AlGaN2(000-1)–Ta3Sb interface
functional: ML-r2SCAN with HSE06 band edges
remark: this method failed a lab check
Schottky barrier Φn: 1.64 eV